These calculated values have been blurred a little, so none is exact

ferroelectric orthorhombic HfO2, C on the O site by approximate HSE06 (remark: the host may rearrange around C_O(+6); C_O(+6) may not be converged; the host may rearrange around C_O(+4)) => +6/+4 charge-state transition energy above the VBM 2.55 eV